| Crystal | Space group | System | Method | Remark | Result |
|---|---|---|---|---|---|
| Mg3Zr6O11 | P-3m1, trigonal | (01-11) facet | ML-RPBE | - | RPBE ΔE_ads(*H) -0.84 eV |
| ZnTiTa2O8 | P2 | - | ML-r2SCAN meta-GGA | - | compression modulus 189 GPa |
| Sr4Pd3In | Pmm2, orthorhombic | Pd and In on each other's sites, charge: 0 | ML-r2SCAN meta-GGA | - | swap energy ΔE_swap for two nearby atoms 0.53 eV |
| TlLaSe2 | R-3m, rhombohedral | - | ML-r2SCAN+rVV10 | - | lattice contribution to the thermal conductivity at 300 K (directional average, single isotope per element, r2SCAN + BTE) 1.34 W m⁻¹ K⁻¹ |
| BaZn2O3 | Pbam, orthorhombic | temperature: 300 | ML-r2SCAN meta-GGA | - | lattice contribution to the thermal conductivity at 300 K (directional average, single isotope per element, r2SCAN + BTE) 3.4 W m⁻¹ K⁻¹ |
| interface between largely disordered La3Mo and ZrO2 | - | - | ML-r2SCAN meta-GGA | a learned potential made the glass | unrelaxed work of adhesion 4.17 J m-2 |
| LiF(100)/Ag2ZnSiSe4(010) (Pc) junction | - | - | ML-r2SCAN+rVV10 | this method failed a lab check | work of separation W_sep 0.18 J m-2 |
| Sc2WO6 | P42/mnm, tetragonal | - | ML-r2SCAN meta-GGA | - | electronic contribution to the dielectric constant from r2SCAN 5.03 |
| Be6NbSi3AsS17 | I-4, tetragonal | - | ML-r2SCAN+rVV10 | - | hole effective mass mh* 1.86 m_0 |
| glassy Ge0.5Al0.34Pb0.16O1.67 | - | - | ML-r2SCAN with HSE06's shift | a learned potential made the glass; this method failed a lab check | estimated Tauc gap energy ET 4.46 eV |
| Ni(HF4)3 | P63/m, hexagonal | - | ML-HSE06 hybrid DFT | - | estimated E_gap 2.64 eV |
| La6BeCu2O12 | R32, rhombohedral | - | ML-PBEsol+U | without LO-TO splitting | highest Γ-point phonon frequency 746 cm⁻¹ |
| Ba0.6Y0.4O0.73N0.31/InGaSb2 heterojunction | - | - | ML-r2SCAN with hybrid band edges | a learned potential made the glass; this method failed a lab check | conduction-band offset (Ba0.6Y0.4O0.73N0.31 minus InGaSb2) 1.45 eV |
| glassy Y0.53Zn0.37Hf0.1O1.36 | - | - | ML-r2SCAN with HSE06's shift | a learned potential made the glass; this method failed a lab check | estimated Tauc gap energy ET 4.26 eV |
| MgV2F12 | C2 | (001) surface, from the bulk band edges | ML-HSE06 hybrid DFT | - | ionization potential 11.90 eV |
| Y2Ti4O11 | C2/c, monoclinic | - | ML-r2SCANh | - | low-frequency dielectric constant 27.2 |
| NaMoO3 | P-6 | - | ML-HSE06 hybrid DFT | - | estimated E_gap 0.00 eV |
| Sr2CaMg5 | I4/mmm, tetragonal | - | ML-r2SCAN meta-GGA | - | estimated E_gap 0.00 eV |
| Lu2BeSe4 | P1, triclinic | neutral Se vacancy, μ_Se at the Se-rich limit | ML-r2SCAN+rVV10 | - | defect formation enthalpy ΔHf 4.28 eV |
| Ir | Fm-3m, cubic | dilute Ti solute | ML-r2SCAN meta-GGA | - | enthalpy of solution from the pure element -2.86 eV |
| Ti2TlBiS4 | R-3m, rhombohedral | - | ML-HSE06 hybrid DFT | - | estimated E_gap 0.00 eV |
| GdTaO4 | C2/c, monoclinic | (010) facet | ML-r2SCAN meta-GGA | - | ionization potential 7.71 eV |
| Tm5Co2In4 | Pbam | - | ML-r2SCAN meta-GGA | - | shear elastic modulus 44.5 GPa |
| WMo5 | C2/m, monoclinic | (131) facet | an ML model of the study of adsorption in HSE06+D4 (starting from r2SCAN's structures) | - | ΔE_ads of F (HSE06-D4) -1.65 eV |